formula, symmetry, system, theory, remark, result
Bi2Al4O9, Pbam, -, ML-r2SCAN, -, electron effective mass 0.63 m_0
Mn2ReRh3, P2/c, -, ML-r2SCAN, -, ρ(300 K) 40.1 micro-ohm cm
tetragonal KLiBeF4(001) slab, I-4, -, ML-r2SCAN, -, E_vac − E_VBM 8.33 eV
tetragonal CaZn4O5, I-4m2, "Pt_Zn, in the growth that favours it most", ML-r2SCAN with HSE06 band edges, further charges may be stable, formation energy (E_F = E_g/2) 2.13 eV
orthorhombic Sc3InSe(111) slab, Pnma, -, ML-r2SCAN+rVV10, -, surface energy σ 1.28 J m⁻²
Tb3Th4Mg3Si5, I4/mmm, -, ML-r2SCAN, 4f levels left out, predicted band-gap energy 0.00 eV
MgBeSi2As4, I-4, -, ML-HSE06, -, high-frequency dielectric constant 9.2
GdCo4Sn6, I-42m, -, ML-r2SCAN, -, bulk modulus K 110 GPa
tetragonal magnesium phosphide (Mg3P2), P42/nmc, -, ML-r2SCAN, -, effective hole mass 1.24 m_0
cubic Ta6W(110) slab, Fm-3m, -, ML-RPBE, -, E_vac − E_F 4.66 eV
monoclinic K2Li2CeSe4, C2/m, "K_i, in the growth that favours it most", ML-r2SCAN with HSE06 band edges, further charges may be stable, formation energy (E_F = E_g/2) 0.63 eV
tetragonal Hf3TaCr4, P4/mmm, -, ML-r2SCAN, -, predicted band-gap energy 0.00 eV
β-AlIn0.5Ga0.5O3/β-(Al0.75In0.25)2O3 heterostructure on a (010) β-Al0.25Ga1.75O3 substrate, -, -, an ML model of a dielectric-dependent hybrid+SOC, this method failed a lab check, VBM of β-AlIn0.5Ga0.5O3 relative to β-Al1.5In0.5O3 0.20 eV
β-Al1.5Ga0.5O3/β-Al1.25In0.5Ga0.25O3 on β-Ga2O3(001), -, -, an ML model of a dielectric-dependent hybrid+SOC, this method failed a lab check, CBM of β-Al1.25In0.5Ga0.25O3 relative to β-Al1.5Ga0.5O3 -0.80 eV
"amorphous Ge–Si–Sb–S (18 at.% Ge, 48 at.% Si, 19 at.% Sb and 15 at.% S)", -, -, ML-r2SCAN+rVV10, a learned potential made the glass, density 3.93 g cm⁻³
InGaAs (In fraction 0.6875)/In0.25Al0.6875Ga0.0625P0.3125Sb0.6875 heterostructure on a (110) GaSb substrate, -, -, ML-HSE06+SOC, this method failed a lab check, VBM of In0.6875Ga0.3125As relative to In0.25Al0.6875Ga0.0625P0.3125Sb0.6875 -0.09 eV
"amorphous Si-Mg-O-N (cation ratio Si:Mg = 86:14, N/(N+O) = 0.21)", -, -, ML-r2SCAN, a learned potential made the glass, predicted band gap E_g including band-tail states 3.79 eV
triclinic Y4Ni3MgO12, P-1, -, ML-r2SCAN+U, -, G-modulus 85 GPa
orthorhombic ScRuNOF6, Imm2, "V_Ru migration, ion charge: 1, path: the easiest", ML-r2SCAN on a learned potential's paths, -, E_m 2.38 eV
hexagonal Pb3Mg2S8, P63mc, -, "ML-HSE06 with spin-orbit coupling where it matters, over all directions", -, electron effective mass 0.31 m_0
cubic NaSr2(CN2)Cl3, Fd-3m, -, ML-r2SCAN, -, electron effective mass 0.53 m_0
Na2MoS4, P-42m, at 300 K, ML-r2SCAN+rVV10, -, lattice thermal conductivity κ_l in the absence of isotopic disorder 0.84 W/(m K)
rhombohedral PoSe2, R-3m, -, ML-HSE06+D3, -, high-frequency dielectric constant 15.9
amorphous SiO2/HfO2 with an oxide layer of 50% Bi and 50% Ta, -, -, ML-r2SCAN, a learned potential made the glass; this method failed a lab check; the HfO2 is largely crystalline, Vth change -0.465 V